ML-r2SCAN gives a neutral Au vacancy defect in Ag$_{2}$AuCa (I4/mmm, No. 139) (Au-rich regime) a formation energy of 1.11 eV.
ML-r²SCAN+rVV10 predicts that a neutral Se vacancy defect in CdIn$_{4}$P$_{4}$Se (R3m, No. 160) (Se-rich regime) has a formation energy of 2.59 eV.
ML-r2SCAN predicts that a neutral O vacancy defect in LiAsO$_{3}$ (lithium metaarsenate) (P$\bar{1}$, No. 2) (O-rich regime) has a formation energy of 1.92 eV.
ML-r2SCAN gives a neutral Li vacancy defect in Cu$_{7}$Li$_{3}$P$_{4}$ (R3m, No. 160) (Li-rich regime) a formation energy of 1.27 eV.
ML-r2SCAN gives a neutral O vacancy defect in Bi$_{4}$O$_{20}$Sb$_{8}$Sc (I4mm, No. 107) (O-rich regime) a formation energy of 2.19 eV.
ML-r2SCAN gives a neutral Sb vacancy defect in Mg$_{4}$Pd$_{15}$Sb (P4/mmm, No. 123) (Sb-rich regime) a formation energy of 2.84 eV.
ML-r2SCAN gives a neutral Nb vacancy in Nb2TcB4Ir2Ru (P4/mnc) (Nb-rich) a formation energy of 2.89 eV.
ML-r2SCAN predicts that a neutral Sb vacancy defect in AsFeSb (P2$_{1}$3, No. 198) (Sb-rich regime) has a formation energy of 1.73 eV.
ML-r2SCAN predicts that a neutral Se vacancy in LuAgSe2 (Pmma) (Se-rich) has a formation energy of 2.53 eV.
ML-r²SCAN+rVV10 gives a neutral Au vacancy defect in AuRbS$_{2}$ (P$\bar{1}$, No. 2) (Au-rich regime) a formation energy of 1.86 eV.
ML-r2SCAN gives a neutral O vacancy in C30H22Fe2N4O4 (P-1) (O-rich) a formation energy of 3.77 eV.
ML-r2SCAN gives a neutral Pd vacancy defect in CsPd$_{15}$S$_{2}$ (P$\bar{3}$, No. 147) (Pd-rich regime) a formation energy of 0.44 eV.
ML-r²SCAN+rVV10 predicts that a neutral B vacancy in BSe (P-6m2) (B-rich) has a formation energy of 1.87 eV.
ML-r2SCAN predicts that a neutral N vacancy defect in La$_{2}$Mo$_{2}$N$_{5}$ (P4/mmm, No. 123) (N-rich regime) has a formation energy of 1.10 eV.
ML-r2SCAN gives a neutral Y vacancy defect in NSc$_{2}$Y (P6$_{3}$/mmc, No. 194) (Y-rich regime) a formation energy of 2.40 eV.
ML-r2SCAN predicts that a neutral N vacancy defect in N$_{2}$Se$_{3}$Tl$_{4}$ (Cmcm, No. 63) (N-rich regime) has a formation energy of 1.20 eV.